Predictions of a model fitted to DFT for materials that may not exist (not first-principles results).

Calculations on HfZrSbAs (P6/mmm, No. 191) with ML-DFT (r2SCAN) yield a rigidity modulus of 65 GPa. Calculations on non-crystalline 37In2O3–53.4SnO2–9.6PbO (mol%) with ML-DFT (r2SCAN) (remark: a learned potential made the glass) yield a static k value of 16. Calculations on the (010) surface plane of K3Ce2AcS6 (C2/m, No. 12) with ML-RPBE yield a DFT-RPBE adsorption energy E_ads of H of 0.1 eV. With ML-r²SCAN+rVV10, we obtain for K5Rb6Na10Tl9F30 (C2/m, No. 12) a hole effective mass of 3.2 m_0. With ML-hybrid DFT (HSE06), we obtain for non-crystalline Sb27Ge18S55 (remark: a learned potential made the glass) an estimated gap without tail states of 2.2 eV. With ML-DFT (r2SCAN), we obtain for SnGeSe2 (R3, No. 146) a high-frequency dielectric constant ε∞ of 13. With ML-DFT (r2SCAN), we obtain for CaMg3C4 (Pm-3m, No. 221) a bulk modulus of 107 GPa. With ML-hybrid DFT (HSE06), we obtain for Tl2AcSc5S10 (C2/m, No. 12) an estimated electronic band gap of 2.4 eV. With ML-DD-RSH-CAM, we obtain for an O monovacancy (V_O) in ZnN2O4 (P2_1/c, No. 14) (remark: further charges may be stable) an acceptor ionization energy (0/−1) of 5.8 eV. With ML-r²SCAN+rVV10, we obtain for bilayer Li2WSe4 (remark: this method failed a lab check) a work of adhesion (Wad) of 0.20 J m-2. Calculations on non-crystalline 72ZnO–23GeO2–5SiO2 (mol%) with ML-r²SCAN+rVV10 (remark: a learned potential made the glass) yield a volumetric mass density of 5.0 g/cm³. Calculations on non-crystalline Si0.58B0.26La0.16O0.175N1.077 with ML-r²SCAN+rVV10 (remark: a learned potential made the glass) yield an E-modulus of 160 GPa.